Surrogate-model predictions (not simulated directly):

[ML-r2SCAN+rVV10] interface between Pt(001) and YSi(010) (remark: this method failed a lab check): min(W_sep, 2γ_metal) = 4.22 J/m²
[ML-r2SCAN+rVV10] interface between AgMg(110) and LiTaO3(11−20) (remark: this method failed a lab check): min(W_sep, 2γ_metal) = 1.19 J/m²